compound  symmetry  system  functional  remark  result
β-(AlxGa1−x)2O3 (x = 0.375)/β-AlGaO3 heterojunction, strained to β-Al0.25Ga1.75O3 (−201)  -  -  an ML model of a dielectric-dependent hybrid+SOC  this method failed a lab check  VBO (β-Al0.75Ga1.25O3 − β-AlGaO3) 0.08 eV
LiBa4B3N6  No. 229  -  ML-r²SCAN  -  hole mass 1.06 m_e
Ba3GeI2  C2/m  -  ML-r²SCAN  -  high-frequency dielectric constant ε∞ (r2SCAN) 8.3
monoclinic TaAs2 (20-1) grown on rhombohedral Ga2O3 (01-12)  -  -  ML-r2SCAN+rVV10  this method failed a lab check  interfacial work of separation 1.10 J m-2
Zn24CuMg7O32 (010) surface  No. 69  -  ML-r²SCAN  -  γ_surf 1.09 J m-2
AcCr6S8  No. 148  -  ML-r²SCAN  -  rigidity modulus 38.4 GPa
amorphous Mo47Zr41Si12 oxide  -  -  ML-r2SCAN with HSE06's shift  a learned potential made the glass; this method failed a lab check  estimated Tauc-plot optical bandgap 4.10 eV
Ti29N35 (01-2) surface  No. 2  -  ML-r²SCAN  -  WF 3.66 eV
ZnxCd1−xSe (x = 0.25)/CdxMg1−xTe (x = 0.125) heterojunction, strained to Hg0.25Cd0.75Te (001)  -  -  ML-HSE06+SOC  this method failed a lab check  CBO (Cd0.125Mg0.875Te − Zn0.25Cd0.75Se) 1.49 eV
CdBeSe2  No. 122  cadmium vacancy (Va_Cd) diffusion, ion charge: 2, path: the easiest  ML-HSE06 on a learned potential's paths  -  migration energy ΔEm 0.80 eV
glassy S-Te (30 at.% Te, balance S)  -  -  ML-r2SCAN with HSE06's shift  a learned potential made the glass; this method failed a lab check  estimated Tauc-plot optical bandgap 1.18 eV
Fr2CaGeBr6  No. 1  -  ML-r2SCAN+rVV10  -  me* 0.83 m_e